Q: What does an ML model of a dielectric-dependent hybrid+SOC give for the BaTiO3/LaY0.75Al0.25O3 heterojunction (substrate: SrTiO3(001)) (remark: this method failed a lab check)?
A: The conduction band offset of the second layer with respect to the first layer is 3.25 eV.

Q: What does ML-RPBE give for the (0001) surface of LiMn6Si5 (R-3m)?
A: The ΔE_OH* (RPBE) is -0.85 eV.

Q: What does ML-r2SCAN+rVV10 give for the (021) surface of NaSi2P3 (Cc)?
A: The ionisation energy is 4.68 eV.

Q: What does ML-r2SCAN with HSE06 band edges give for S-site F in monoclinic palladium phosphide sulfide (#14) (remark: further charges may be stable)?
A: The trap level E_t − E_v (0/-) is 1.04 eV.

Q: What does ML-r²SCAN give for NaBeB3O6 (Pna21)?
A: The ε(0) is 4.81.

Task: estimate the ML-r²SCAN result for cobalt containing dissolved thallium at 600 kelvin.
Answer: grain boundary segregation free energy -0.93 eV

Task: estimate the ML-r²SCAN result for orthorhombic RbMoO2F3 (#74).
Answer: formation energy -2.68 eV/atom

Q: What does ML-r2SCAN+U and HSE06 give for cubic HfMoO4 (#198)?
A: The ε(0) is 19.4.

Task: estimate the ML-r²SCAN result for the (001) surface of Ca8In3GaPt2Au6 (P21).
Answer: vacuum work function 3.20 eV

Q: What does ML-r2SCAN+rVV10 give for Au(100) (Fm-3m) with a LaS(100) (Fm-3m) overlayer, lattice match 2 (remark: this method failed a lab check)?
A: The ideal work of separation is 2.06 J m⁻².

Q: What does ML-r²SCAN give for CaLu on top of HfO2 (remark: a learned potential made the glass; this method failed a lab check)?
A: The eWF is 3.25 eV.

Q: What does ML-r2SCAN+rVV10 give for Zn(10-10)/single-layer HfSe2?
A: The ideal work of separation (unrelaxed) is 0.43 J m⁻².

Q: What does ML-r2SCAN+rVV10 give for Rb5Ba3Hf3I22Cl (I-4m2)?
A: The estimated band gap E_g is 2.38 eV.

Task: estimate the ML-r²SCAN result for tetragonal TiW3 (#123).
Answer: ω_p 6.92 eV

Task: estimate the ML model of the study of adsorption in HSE06+D4 (starting from r2SCAN's structures) result for the (112) surface of tetragonal Sr2MgRh3Zn4 (#115).
Answer: E_ads(O) from HSE06+D4 -0.67 eV

Task: estimate the ML-r2SCAN+rVV10 result for P6/mmm YSi2(10-10) on Fm-3m ScAs(100) (remark: this method failed a lab check).
Answer: ideal work of separation 1.07 J m⁻²

Q: What does an ML model of a dielectric-dependent hybrid+SOC give for KTaO3/NaTaO3 on SrSn0.5Ti0.5O3(001) (remark: this method failed a lab check)?
A: The valence band offset of the first layer with respect to the second layer is 0.03 eV.

Q: What does ML-r²SCAN give for melt-quenched amorphous SiO2-La2O3-TiO2 (molar ratio 67.1:24.2:8.7) (remark: a learned potential made the glass)?
A: The estimated E_g (with band tails) is 3.76 eV.

Q: What does ML-r2SCAN+rVV10 with HSE06 band edges give for a HoTl(110) (Pm-3m)/NdOBr(001) (P4/nmm) stack (remark: this method failed a lab check; 4f levels left out)?
A: The electron Schottky barrier is 0.94 eV.

Q: What does ML-r2SCAN+rVV10 give for the (111) surface of cubic Bi2Sb6S3O9 (#201)?
A: The surface energy σ is 0.47 J m⁻².

Q: What does ML-r²SCAN give for the (102) surface of In4AsP3 (I-42m)?
A: The ionisation energy is 5.34 eV.

Q: What does ML-r2SCAN+rVV10 with HSE06 band edges give for a Bi(0001) (R-3m)/GaN(11-20) (P63mc) stack, lattice match 3 (remark: this method failed a lab check)?
A: The electron Schottky barrier is 1.30 eV.

Q: What does ML-r²SCAN give for a neutral Ag-site vacancy in tetragonal BaAg2Au2Se4 (#115) (Ag-rich limit)?
A: The formation energy is 0.52 eV.

Q: What does ML-r²SCAN give for Ba as a dilute alloying solute in bcc chromium?
A: The dissolution energy from the elemental solute is 6.54 eV.

Task: estimate the ML-r2SCAN+rVV10 on a learned potential's paths result for diffusion of interstitial Y in hexagonal YSb3Te6 (#185) (ion charge: 3, path: the easiest).
Answer: activation energy for migration 1.19 eV

Task: estimate the ML-r²SCAN result for InTa on top of Al2O3 (remark: a learned potential made the glass; this method failed a lab check).
Answer: eWF 4.15 eV

Q: What does ML-HSE06+SOC give for the Mg0.625Zn0.375S/Ga0.375Al0.625As heterojunction (substrate: GaAs(001)) (remark: this method failed a lab check)?
A: The valence band offset of the first layer with respect to the second layer is -1.90 eV.

Task: estimate the ML-r2SCAN+U result for a neutral O-site vacancy in triclinic Co3V8O24 (#2) (O-rich limit).
Answer: formation energy 0.76 eV

Task: estimate the ML-r2SCAN with HSE06 band edges result for interstitial H in MgHgS2 (R3m) (in the growth that favours it most) (remark: further charges may be stable).
Answer: energy of defect formation with the Fermi level at the gap centre 0.84 eV

Q: What does ML-r²SCAN give for monoclinic Ti3Fe4Al2 (#12)?
A: The ω_p is 2.46 eV.

Q: What does ML-r2SCAN+rVV10 give for melt-quenched amorphous Zr42Si30Te28 (remark: a learned potential made the glass)?
A: The mass per unit volume is 5.46 g cm⁻³.

Task: estimate the ML-HSE06 result for the (001) surface of orthorhombic LaCrSe3 (#62) (from the bulk band edges).
Answer: ionisation energy 4.62 eV